According to ML-hybrid DFT (HSE06), NdVO4 (P6222) has a birefringence magnitude of 0.158.
At the ML-r2SCAN, of the electrons alone, at long wavelengths level, rhombohedral Sr2ZrSi2O8 (No. 166) shows a birefringence magnitude of 0.035.
At the ML-hybrid DFT (HSE06) level, Ag2MgMo2F14 (C2/m) shows a birefringence magnitude of 0.060.
According to ML-hybrid DFT (HSE06), rhombohedral YSb5O12 (No. 166) has a birefringence magnitude of 0.020.
According to ML-hybrid DFT (HSE06), Ba2VZrO6 (I4/m) has a birefringence magnitude of 0.023.
According to ML-DFT (r2SCAN), Bi2Mo2O9 (Pbcn) has a birefringence magnitude of 0.137.
According to ML-r2SCAN and HSE06, Lu3MnAlS7 (P63) has a birefringence magnitude of 0.024.
According to ML-DFT (r2SCAN), monoclinic Mg4BAs3P2O18 (No. 4) has a birefringence magnitude of 0.028.
At the ML-hybrid DFT (HSE06) level, monoclinic Fe(ClH3)2C2O4 (No. 15) shows a birefringence magnitude of 0.101.
At the ML-hybrid DFT (HSE06) level, monoclinic uranyl iodate (No. 14) shows a birefringence magnitude of 0.190.
At the ML-hybrid DFT (HSE06) level, triclinic CsLiVCuTe4 (No. 2) shows a birefringence magnitude of 0.478.
At the ML-r2SCAN and r2SCAN+rVV10 level, rhombohedral MgBeTeSe (No. 160) shows a birefringence magnitude of 0.036.
At the ML-hybrid DFT (HSE06) level, orthorhombic Pb2Fe2O5 (No. 60) shows a birefringence magnitude of 0.078.
At the ML-r2SCAN+rVV10 and HSE06 level, triclinic K2MgCuBr3Cl3 (No. 2) shows a birefringence magnitude of 0.174.
According to ML-r2SCANh, of the electrons alone, at long wavelengths, cubic Ca3La2Ge3O12 (No. 230) has a birefringence magnitude of 0.000.
According to ML-r2SCAN, of the electrons alone, at long wavelengths, orthorhombic Zn3Se2S (No. 36) has a birefringence magnitude of 0.013.